# Values estimated by a neural network for materials that may not exist (not simulated directly)

| Compound | Space group | Theory | Transverse sound speed [km/s] |
|---|---|---|---|
| Sb3TeSe3 | I-43m | ML-r2SCAN+rVV10 | 1.41 |
| PbAl2O4 | Ama2 | ML-r²SCAN | 2.77 |
| InPd2Zr | Fm-3m | ML-r²SCAN | 1.89 |
| Sc2Ge2O7 | C2/m | ML-r²SCAN | 3.78 |